Estimated by a model fitted to DFT

CaMg₂As₂(101̄1) with an AlAs(110) overlayer was studied in ML-r²SCAN+rVV10, where its W_sep equals 0.5 J m-2.
Within ML-r²SCAN+rVV10, Fm-3m LaMg3(100) on P-62m Pd2Si(10-10) is found to have a W_sep of 3 J m-2.
PtF₄(110) with a Si(111) overlayer was studied in ML-r²SCAN+rVV10, where its W_sep equals 2.8 J m-2.
Within ML-r²SCAN+rVV10, Ba₃MgNb₂O₉(112̄0) with a Sr₃GeO(100) overlayer is found to have a W_sep of 1 J m-2.
Within ML-r²SCAN+rVV10, TaN(101̄0) [P6̄m2] with a TiRu(110) overlayer is found to have a W_sep of 3.6 J m-2.
Ni(111) deposited on La₂SiO₅(100) was studied in ML-r²SCAN+rVV10 (remark: this method failed a lab check: a work of adhesion's change between two substrates), where its W_sep equals 1.2 J m-2.
Within ML-r²SCAN+rVV10, Ba₃In₂O₆(001) with a SrGa₄O₇(100) overlayer is found to have a W_sep of 1.6 J m-2.
Ti₂O(011̄1) with a SiTe₂(0001) overlayer was studied in ML-r²SCAN+rVV10, where its W_sep equals 2.1 J m-2.
ScB₁₂(111) with a Hf₃Te₂(001) overlayer was studied in ML-r²SCAN+rVV10, where its W_sep equals 0.5 J m-2.
Cu(100) with a Fe(110) overlayer was studied in ML-r²SCAN+rVV10, where its W_sep equals 3.6 J m-2.
Within ML-r²SCAN+rVV10, CdF₂(111) with an YNiSb(100) overlayer is found to have a W_sep of 1.3 J m-2.
Within ML-r²SCAN+rVV10, WS₂(0001) with an InAs(110) overlayer is found to have a W_sep of 0.2 J m-2.
Within ML-r²SCAN+rVV10, ZnGeP₂(110) with a ScPtSb(110) overlayer is found to have a W_sep of 1.5 J m-2.
Within ML-r²SCAN+rVV10, Pt(111) deposited on MgO(001) (remark: this method failed a lab check: a work of adhesion's change between two substrates) is found to have a W_sep of 1.1 J m-2.
AlAs(111)A with a LaCu₂(101̄1) overlayer was studied in ML-r²SCAN+rVV10 (remark: this method failed a lab check: work of separation), where its W_sep equals 1.7 J m-2.
Hf₃Ge(100) with a TaN(101̄0) [P6̄m2] overlayer was studied in ML-r²SCAN+rVV10, where its W_sep equals 3.5 J m-2.
Within ML-r²SCAN+rVV10, WS₂(0001) with a Ho(0001) overlayer (remark: this method failed a lab check: work of separation) is found to have a W_sep of 1.5 J m-2.
Within ML-r²SCAN+rVV10, Cc Cu2SiSe3(010) on Pm-3m Na3OCl(110) is found to have a W_sep of 0.3 J m-2.
Within ML-r²SCAN+rVV10, Pm-3m LuMg(111) on P-31c Ti3O(0001) is found to have a W_sep of 3.1 J m-2.
Within ML-r²SCAN+rVV10, Be(0001) deposited on Al-ended AlB₂(0001) (remark: this method has passed no lab check, and failed one on pairs that react) is found to have a W_sep of 2.4 J m-2.
Within ML-r²SCAN+rVV10, HfSe₃(001) with a PdCu₃(100) overlayer (remark: this method failed a lab check: work of separation) is found to have a W_sep of 1.5 J m-2.
Within ML-r²SCAN+rVV10, ThO₂(111) with a CdAs₂(100) overlayer is found to have a W_sep of 0.5 J m-2.
Ga₂Se₃(010) with a SrNb₂O₆(010) overlayer was studied in ML-r²SCAN+rVV10, where its W_sep equals 0.6 J m-2.
Mo₃Te₄(101̄1) with an Al(100) overlayer was studied in ML-r²SCAN+rVV10, where its W_sep equals 0.9 J m-2.
HfS₃(001) with a Cu(100) overlayer was studied in ML-r²SCAN+rVV10 (remark: this method failed a lab check: work of separation), where its W_sep equals 1.2 J m-2.
PtS(112) with an InBO₃(101̄4) overlayer was studied in ML-r²SCAN+rVV10, where its W_sep equals 1.6 J m-2.
Within ML-r²SCAN+rVV10, LaPb₃(100) with a Mg(101̄1) overlayer is found to have a W_sep of 1.2 J m-2.
Pm-3m LaCd(110) on Fm-3m Ag(100) was studied in ML-r²SCAN+rVV10, where its W_sep equals 2 J m-2.
Within ML-r²SCAN+rVV10, Li(110) with a Pd₇Se₂(001) overlayer is found to have a W_sep of 2.7 J m-2.
Within ML-r²SCAN+rVV10, Ca(001) deposited on baddeleyite-structured ZrO₂(001) (remark: this method failed a lab check: a work of adhesion's change between two substrates) is found to have a W_sep of 1.7 J m-2.
Within ML-r²SCAN+rVV10, Ni₃S₂(011̄2) with a TiSb₂(110) overlayer is found to have a W_sep of 2.4 J m-2.
Within ML-r²SCAN+rVV10, Sn(100) on YAlO3(100) (orthorhombic perovskite structure) (remark: this method failed a lab check: a work of adhesion's change between two substrates) is found to have a W_sep of 0.7 J m-2.